ML-r2SCAN predicts that Cu2Ga2Sr2C [C2/m] has a ρ_0λ along the best axis of 12.8 ×10⁻¹⁶ Ω m².
ML-r2SCAN gives Mo4CrTa [Cmmm] a ρ_0λ along the best axis of 9.1 ×10⁻¹⁶ Ω m².